Predictions of a model fitted to DFT for real and hypothetical materials

formula; space group; functional; dip reflectivity R_dip [%]
Ba5Cu4Zn; P2_13; ML-r2SCAN; 40.5
La5Ru2In; I4/mcm; ML-r2SCAN; 54.7
BaCdZnIn2; I-4m2; ML-r2SCAN; 51.3
La6Pt13Cu4; Im-3m; ML-r2SCAN; 46.2
VZn3SbAs3Au4; P2/m; ML-r2SCAN; 50.0
Mn2Fe2Co4NiW3; Imm2; ML-r2SCAN; 54.3
HfMn4Zn; F-43m; ML-r2SCAN; 50.5
Ba3Si; Cmcm; ML-r2SCAN+rVV10; 41.0
V5As3N; P6_3/mcm; ML-r2SCAN; 43.7
Zr3Cu4Ge6; I4/mmm; ML-r2SCAN; 49.5
La16Ru3Pt9Au6; P-1; ML-r2SCAN; 38.8
SrMg2Pt4; I4/mmm; ML-r2SCAN; 49.4
ZnCaRh2N2; P-4m2; ML-r2SCAN; 42.7
Hf2Zr4Bi3P2; P4/mmm; ML-r2SCAN; 44.8
CuAgIn; Pnma; ML-r2SCAN; 61.2
Ga6Rh5Cu; Immm; ML-r2SCAN; 42.6
ordered Ba0.5Sr0.25Ca0.25RhN; P-4m2; ML-r2SCAN; 35.9
GaThSe; P4/nmm; ML-r2SCAN; 32.3
AcBe2; P6/mmm; ML-r2SCAN; 50.1
Y5Bi8IrPd7Se4; I4/mmm; ML-r2SCAN+rVV10; 41.5
Sr6Mg2Al3Au; P-42m; ML-r2SCAN; 51.8
PrRhInGe4; P4/mmm; ML-r2SCAN; 54.4
Ir2B; Pnnm; ML-r2SCAN; 49.8
Sn3ZnGa2; P4/mmm; ML-r2SCAN; 79.6